ML-DFT (r2SCAN) gives the (30-31) surface of CoNb8N9 (P-6m2) a surface energy γ of 2.4 J/m2.
ML-r2SCAN+rVV10 gives a (100)-oriented surface of Nb$_{3}$P$_{4}$HO$_{6}$F$_{22}$ (Iba2, #45) a surface energy γ of 0.1 J/m2.
ML-DFT (r2SCAN) gives the (010) surface of CsThSnP3 (Cmcm) a surface energy γ of 0.2 J/m2.
ML-DFT (r2SCAN) predicts that the (102) face of FrCdBr2Cl (P4/mmm) has a surface energy γ of 0.2 J/m2.